Within ML-DFT (r2SCAN), Ca3Sn3Sb2As4O24 (P-1) is found to have a vibrational free energy (298 K) of 48 meV/atom.
Within ML-r2SCAN+rVV10, erbium tribromide (ErBr3) (C2/m) is found to have a vibrational free energy (298 K) of -64 meV/atom.
Within ML-DFT (r2SCAN), RhLaTe (Cmc2_1) is found to have a vibrational free energy (298 K) of -59 meV/atom.
Fe4B3 (C2/c) was studied in ML-DFT (r2SCAN), where its vibrational free energy (298 K) equals 48 meV/atom.
Within ML-DFT (r2SCAN), Ga2CuCaBa2F14 (C2/c) is found to have a vibrational free energy (298 K) of 10 meV/atom.
β-anhydrous magnesium sulfate was studied in ML-DFT (r2SCAN), where its vibrational free energy (298 K) equals 76 meV/atom.
Within ML-DFT (r2SCAN), MgPdCl6 (R-3) is found to have a vibrational free energy (298 K) of -10 meV/atom.
IrAuSr (F-43m) was studied in ML-DFT (r2SCAN), where its vibrational free energy (298 K) equals -64 meV/atom.
Within ML-DFT (r2SCAN), MoTbO4F (P2_1/c) is found to have a vibrational free energy (298 K) of 34 meV/atom.
ScCuF6 (R-3) was studied in ML-DFT (r2SCAN), where its vibrational free energy (298 K) equals 24 meV/atom.
Within ML-DFT (r2SCAN), Rh5Ni10Zr18 (C2/m) is found to have a vibrational free energy (298 K) of -30 meV/atom.
Within ML-r2SCAN+rVV10, ScInSb (Pnma) is found to have a vibrational free energy (298 K) of -48 meV/atom.